Rough figures, taken from calculations and perturbed at random

Crystal & Case & Theory & Ε(0/-2) above the valence band maximum [eV] \\
\hline
polar orthorhombic HfO2 & O atom at an interstitial site & approximate HSE06 & 2.16 \\